Estimated by a model fitted to DFT

monoclinic HfO2, K-on-Hf substitution next to the Mg_Hf substitutional defect by ML-estimated HSE06 => binding energy for K_Hf(-3) + Mg_Hf(-2) → K_Hf–Mg_Hf(-5) -0.79 eV